Predictions of a model fitted to DFT for real and hypothetical materials (not calculations)

ML-r2SCAN+U run on MnTiO4(100) slab (#65), from the bulk band edges finished: ionization energy = 7.57 eV